Surrogate-model predictions

- 4H-SiC, Bi on C's site next to Sn on Si's site: surrogate HSE06 (remark: shallow levels aren't counted) transition level below conduction band (+2/+1) 2.77 eV
- monoclinic HfO2, 1NN complex of the As_O substitutional defect with one Cu atom in an interstitial position: ML-predicted HSE06 energy released by the reaction As_O(+4) + Cu_i(+2) → As_O–Cu_i(+6) -0.82 eV
- Al2O3, interstitial Fe in the 0 charge state, corundum: ML-r2SCAN migration barrier 2.17 eV
- baddeleyite (ZrO2), substitutional S on the O site and W at a site normally held by Zr on neighbouring sites: ML-HSE06 (remark: shallow levels aren't counted) ε(+4/+2) − E_V 1.5 eV
- α-quartz SiO2, Zn in place of one Si atom paired with a Cr interstitial: ML-predicted HSE06 complex binding energy for total charge -1 3.06 eV
- 2H-AlN, Zr occupying one Al site adjacent to N substituting for Al: surrogate HSE06 association energy for N_Al(-3) + Zr_Al(-1) → N_Al–Zr_Al(-4) 2.3 eV